Estimates for ideal, clean interfaces

At the ML-estimated r²SCAN+rVV10 level, trigonal Li₂CeP₂(101̄1) on a cubic BaO(100) substrate shows a work per unit area to separate the interface into two free surfaces of 0.94 J/m².
At the ML-estimated r²SCAN+rVV10 level, P21/m Pt6Si5(001) on Im-3m Na(110) shows a work per unit area to separate the interface into two free surfaces of 1.76 J/m².